melt-quenched amorphous HfSiZrON (20.3 at.% Hf, 15 at.% Si, 2.3 at.% Zr, 36.8 at.% O and 25.6 at.% N) / ML-r2SCAN with HSE06's shift (remark: a learned potential made the glass; this method failed a lab check) / estimated Tauc band gap 3.8 eV
amorphous Sn46Si31Mg23 oxide / ML-r2SCAN with HSE06's shift (remark: a learned potential made the glass; this method failed a lab check) / estimated Tauc band gap 3.4 eV
amorphous In67Ga21Ni12 oxide / ML-r2SCAN with HSE06's shift (remark: a learned potential made the glass; this method failed a lab check) / estimated Tauc band gap 2.2 eV
melt-quenched amorphous SiCaON (24.8 at.% Si, 17.2 at.% Ca, 40.6 at.% O and 17.4 at.% N) / ML-r2SCAN with HSE06's shift (remark: a learned potential made the glass; this method failed a lab check) / estimated Tauc band gap 5.3 eV
amorphous Fe74La24Ni2 oxide / ML-r2SCAN with HSE06's shift (remark: a learned potential made the glass; this method failed a lab check) / estimated Tauc band gap 4.1 eV
melt-quenched amorphous scandium silicon oxide (Sc0.83Si0.17O1.585) / ML-r2SCAN with HSE06's shift (remark: a learned potential made the glass; this method failed a lab check) / estimated Tauc band gap 5.6 eV
amorphous Al92Y8 oxide / ML-r2SCAN with HSE06's shift (remark: a learned potential made the glass; this method failed a lab check) / estimated Tauc band gap 5.8 eV
melt-quenched amorphous aluminum lead oxide (Al0.83Pb0.17O1.415) / ML-r2SCAN with HSE06's shift (remark: a learned potential made the glass; this method failed a lab check) / estimated Tauc band gap 4.2 eV